Estimates from a network trained on simulations for materials that may not exist.

crystal & space group & case & method & ionization energy [eV] \\
\hline
ZnSnSbP & Cc & (010) facet & ML-r²SCAN & 4.96 \\
Ca3As2 (calcium arsenide) & Ia-3 & (111) facet & ML-r²SCAN & 3.56 \\